# Predictions of a model fitted to DFT (not simulated directly)

Formula	Functional	Remark	Work of separation [J/m²]
P42/n Nb3Si(110) on Fdd2 Au2O3(110)	ML-r2SCAN+rVV10	this method failed a lab check	6.86
P6/mmm BaAg5 (0001)/Fm-3m Al (100)	ML-r2SCAN+rVV10	this method failed a lab check	1.99
Fm-3m Ar (110)/I-42m Cu2WS4 (001)	ML-r2SCAN+rVV10	this method failed a lab check	0.14
Fm-3m Cs2TeBr6 (111)/I4/mmm Ba2HfS4 (001)	ML-r2SCAN+rVV10	this method failed a lab check	0.30
Im-3m W (111)/Pnma CaZrO3 (001)	ML-r2SCAN+rVV10	this method failed a lab check	2.20
Im-3m Na (100)/R-3m CdCN2 (11-20)	ML-r2SCAN+rVV10	this method failed a lab check	0.83
Fm-3m Ac (110)/Im-3m Fe (110), fit 2	ML-r2SCAN+rVV10	this method failed a lab check	2.53
P6/mmm LaGa2(10-11) on P4/nmm CaHI(001)	ML-r2SCAN+rVV10	this method failed a lab check	0.33